Y$_{6}$CO$_{3}$N$_{2}$ (space group C2/m) | ML-r2SCAN | energy of cohesion 6.6 eV/atom
Ni5MnSbGa2 (space group I-4m2) | ML-r2SCAN | energy of cohesion 4.1 eV/atom
Co$_{8}$H$_{6}$Cl$_{2}$O$_{4}$ (space group P2$_{1}$/c) | ML-r2SCAN+rVV10 | energy of cohesion 3.9 eV/atom
Cd$_{3}$In$_{2}$SnHgSe$_{5}$ (space group I$\bar{4}$2d) | ML-r2SCAN+rVV10 | energy of cohesion 2.7 eV/atom